Machine-learning estimates for known or invented materials (not calculations):

- Cs2Se7Zn6 (space group P2/m), (100) facet: ML-r2SCAN+rVV10 VBM depth below vacuum 3.85 eV
- BrI4KSn2 (space group I4/mcm), (101) facet: ML-r2SCAN VBM depth below vacuum 6.11 eV
- ZnGeO3 (space group C2/c), (110) surface: ML-r2SCAN+rVV10 VBM depth below vacuum 7.56 eV
- BeCd3O19Si3Sn9 (space group P2_1/c), (110) facet: ML-r2SCAN VBM depth below vacuum 5.36 eV
- F3HoIn2O3 (space group P2_1/c), (001) facet: ML-r2SCAN (remark: 4f levels left out) VBM depth below vacuum 7.08 eV
- As2Ca2Mg (space group Ibam), (010) facet: ML-r2SCAN+rVV10 VBM depth below vacuum 3.70 eV
- Al3La3LiSe14Y3 (space group P3), (0001) facet: ML-r2SCAN+rVV10 VBM depth below vacuum 5.56 eV
- La3GdO4Br4 (space group P4mm), (001) surface: ML-r2SCAN VBM depth below vacuum 7.43 eV
- AgBr2I2Y (space group Cmmm), (100) facet: ML-r2SCAN VBM depth below vacuum 6.31 eV
- Co2Cs4Mo2N7 (space group P-1), (100) facet: ML-r2SCAN VBM depth below vacuum 1.66 eV
- GeS4Sn2 (space group P2_12_12), (011) facet: ML-r2SCAN+rVV10 VBM depth below vacuum 5.46 eV
- F2O2RbV (space group P2_1), (001) facet: ML-r2SCAN+rVV10 VBM depth below vacuum 6.08 eV